Learned estimates of DFT results for real and hypothetical materials (not calculations).

With ML-r2SCAN+rVV10, we obtain for triclinic C7H17F3NOTa (P-1, #2) an energy separation between the two lowest conduction bands of 0.0 eV.
With ML-r²SCAN, we obtain for trigonal Hg1 S2 Zn1 (P3m1, #156) an energy separation between the two lowest conduction bands of 2.2 eV.
Calculations on rhombohedral In2 Ni3 O6 (R3m, #160) with ML-r²SCAN yield an energy separation between the two lowest conduction bands of 1.9 eV.
Calculations on rhombohedral Hg2 S13 Ti3 (R3c, #161) with ML-r2SCAN+rVV10 yield an energy separation between the two lowest conduction bands of 0.0 eV.